Ba3Y2MoO9 (P-3m1)
functional: ML-DFT-r2SCAN
predicted dE_g^dir/d ln V: 0.59 eV

Mg3ZnNi2O6 (Pbcn)
functional: ML-DFT-r2SCAN
predicted dE_g^dir/d ln V: -4.77 eV

Ba5Rh2O2(PO4)4 (C2)
functional: ML-r2SCAN+U
predicted dE_g^dir/d ln V: -1.71 eV

Na7Lu3In4Te3P8S27 (P-1)
functional: ML-r2SCAN+rVV10
predicted dE_g^dir/d ln V: 0.54 eV

SrHf4O9 (P1)
functional: ML-DFT-r2SCAN
predicted dE_g^dir/d ln V: -1.63 eV

ErCoSnO4 (Imma)
functional: ML-r2SCAN+U
remark: 4f levels left out
predicted dE_g^dir/d ln V: -1.97 eV

Y(SeH)Se (Pmn21)
functional: ML-DFT-r2SCAN
predicted dE_g^dir/d ln V: 1.81 eV

Ag2MnF6 (P42/mnm)
functional: ML-DFT-r2SCAN
predicted dE_g^dir/d ln V: 1.97 eV

MgMnSiO5 (P-1)
functional: ML-r2SCAN+U
predicted dE_g^dir/d ln V: -4.93 eV

Ag3(AsO4)2 (P21/c)
functional: ML-DFT-r2SCAN
predicted dE_g^dir/d ln V: -0.98 eV

Ce4Cl15O8F5 (P21/c)
functional: ML-r2SCAN+rVV10
predicted dE_g^dir/d ln V: -0.25 eV

La2MgO4 (Cmce)
functional: ML-r2SCAN+U
predicted dE_g^dir/d ln V: 2.56 eV

Ge(PO4)(OH) (C2/c)
functional: ML-DFT-r2SCAN
predicted dE_g^dir/d ln V: -9.01 eV

Nd2ZnCoO6 (R-3)
functional: ML-r2SCAN+U
remark: 4f levels left out
predicted dE_g^dir/d ln V: 0.69 eV

Ba2CuGaTe4 (P21/m)
functional: ML-DFT-r2SCAN
predicted dE_g^dir/d ln V: 1.77 eV

Pb2TeWO6 (C2/m)
functional: ML-r2SCAN+U
predicted dE_g^dir/d ln V: 2.41 eV

Rb2Ba2(CO3)3 (I213)
functional: ML-DFT-r2SCAN
predicted dE_g^dir/d ln V: -3.53 eV

Si5H6N2O4 (P-1)
functional: ML-r2SCAN+rVV10
predicted dE_g^dir/d ln V: -0.21 eV

P3N5 (Imm2)
functional: ML-DFT-r2SCAN
predicted dE_g^dir/d ln V: -2.98 eV

NaRhS2 (P21/m)
functional: ML-DFT-r2SCAN
predicted dE_g^dir/d ln V: -0.84 eV

AgRuTeI6 (P-31c)
functional: ML-DFT-r2SCAN
predicted dE_g^dir/d ln V: 1.00 eV

Ba2PtTiO6 (Fm-3m)
functional: ML-DFT-r2SCAN
predicted dE_g^dir/d ln V: -3.57 eV

In2Ru2O7 (I41/a)
functional: ML-r2SCAN+U
predicted dE_g^dir/d ln V: 0.69 eV

Y2SeS2 (R-3m)
functional: ML-r2SCAN+rVV10
predicted dE_g^dir/d ln V: 2.13 eV

Ca2WTeO8 (P2/c)
functional: ML-DFT-r2SCAN
predicted dE_g^dir/d ln V: -2.33 eV

TlScS2 (I4/mcm)
functional: ML-r2SCAN+rVV10
predicted dE_g^dir/d ln V: 2.78 eV

Cs2MnZrTa2O6F6 (C2/m)
functional: ML-r2SCAN+U
predicted dE_g^dir/d ln V: 3.18 eV

Mg2Te4O11 (P-1)
functional: ML-DFT-r2SCAN
predicted dE_g^dir/d ln V: -0.28 eV

Ag2SiF6 (C2/m)
functional: ML-DFT-r2SCAN
predicted dE_g^dir/d ln V: 0.33 eV

Ba3SrNiO5 (P4/nmm)
functional: ML-DFT-r2SCAN
predicted dE_g^dir/d ln V: 1.53 eV

Cs2PtF6 (Fm-3m)
functional: ML-DFT-r2SCAN
predicted dE_g^dir/d ln V: 0.03 eV

Zn2CdMoO6 (C2/m)
functional: ML-DFT-r2SCAN
predicted dE_g^dir/d ln V: 0.55 eV